Properties predicted by machine learning for possibly hypothetical materials

With ML-r²SCAN, we obtain for cubic Nb3S (Pm-3n, cubic) a Debye temperature from the mean phonon frequency of 394 K.